Estimates, from a fitted model

For each compound: ML-estimated characteristic Debye temperature [K]; ML-estimated thermal conductivity [W/m·K]; ML-estimated shear modulus [GPa]; ML-estimated bulk modulus K [GPa]
MnSe0.25S0.75, 258 3.0 20 55
cerium nickel arsenide (CeNiAs), 280 2.9 44 89
SrGaSi3, 370 22 38 68
AgHo2YbCs2S6, 219 0.9 24 47.5
Cd0.09TePb0.91, 167 1.3 23 40.9
CuRh intermetallic, 359 59 69 191
ytterbium rhodium selenide (YbRh2Se), 233 10 48 144
samarium cobalt germanide (SmCoGe3), 334 18 53 100
Te0.7Se0.3, 154 1.4 15 19.3
Ge3KLa, 243 18 23 45.6
Os0.58Rh0.36S0.75O1.25, 376 9 77 190
lanthanum samarium copper telluride (La0.9Sm0.1Cu0.4Te2), 213 0.78 27 54
TaMnCo intermetallic, 372 9 100 214
MgGeAu2, 187 33 26 104
Sb2Rh3O2, 297 7.3 57 151
Sr0.0232Ir0.5568Rh0.36Se2, 239 3.1 45 114
Ga5RhHo intermetallic, 338 34 56 99
CeO2Ge2, 318 7.3 45 90
ZrSb (P213), 304 13 57 102
Nb2.18Mn0.82 intermetallic, 353 24 62 199
RhSnTi, 304 4.4 47 133
Pr3Ge7Pd11Au, 243 9 37 128
MgInRh, 265 29 38 99
Ca0.5Mo0.5, 248 36 25 58